Properties predicted by machine learning for materials that may not exist:

ML-r2SCAN+rVV10 predicts that Rb2Se5 (C2/m) has a minimum lattice thermal conductivity of 0.314 W/(m K).
ML-r2SCAN gives Ca3RuO6 (R-3) (remark: probably metallic, and in good metals electrons carry most of the heat) a minimum lattice thermal conductivity of 1.30 W/(m K).
ML-r2SCAN+rVV10 gives Sc₄MgP₄S (#65) (remark: probably metallic, and in good metals electrons carry most of the heat) a minimum lattice thermal conductivity of 1.32 W/(m K).
ML-r2SCAN gives the Ca-Al-In compound Ca₃AlIn₂ (#65) (remark: probably metallic, and in good metals electrons carry most of the heat) a minimum lattice thermal conductivity of 0.567 W/(m K).
ML-r2SCAN gives Ta₅C₄N (#71) (remark: probably metallic, and in good metals electrons carry most of the heat) a minimum lattice thermal conductivity of 1.58 W/(m K).
ML-r2SCAN+rVV10 gives KHoS2 (R-3m) a minimum lattice thermal conductivity of 0.657 W/(m K).
ML-r2SCAN predicts that the Ir-Mo-Sc compound Ir₂Mo₂Sc (#63) (remark: probably metallic, and in good metals electrons carry most of the heat) has a minimum lattice thermal conductivity of 1.00 W/(m K).
ML-r2SCAN gives CeIrIn5 (P4/mmm) (remark: probably metallic, and in good metals electrons carry most of the heat) a minimum lattice thermal conductivity of 0.559 W/(m K).
ML-r2SCAN predicts that the Ta-Cr compound Ta₂Cr₅ (#166) (remark: probably metallic, and in good metals electrons carry most of the heat) has a minimum lattice thermal conductivity of 1.09 W/(m K).
ML-r2SCAN predicts that silver platinum rhodium oxide (AgPtRhO₄) (#74) has a minimum lattice thermal conductivity of 0.92 W/(m K).
ML-r2SCAN gives SrPtCd (Pnma) (remark: probably metallic, and in good metals electrons carry most of the heat) a minimum lattice thermal conductivity of 0.451 W/(m K).
ML-r2SCAN+rVV10 predicts that lanthanum indium antimonide (La₅InSb₂) (#55) (remark: probably metallic, and in good metals electrons carry most of the heat) has a minimum lattice thermal conductivity of 0.401 W/(m K).